compound  symmetry  system  theory  remark  result
Au (111)–single-layer GeS interface  -  -  ML-r2SCAN+rVV10  -  unrelaxed separation energy per unit area 0.82 J/m2
Ga2Tl3Na2K6I13  Immm  -  ML-r2SCAN+rVV10  -  estimated band gap E_g 2.50 eV
orthorhombic Ca2Ge  -  aluminum substituting for germanium (AlGe), in the growth that favours it most  ML-r2SCAN with HSE06 band edges  further charges may be stable  defect formation energy at mid-gap 0.35 eV
FeNi2S2  R-3m  -  ML-r2SCAN+rVV10  -  shear modulus G 51 GPa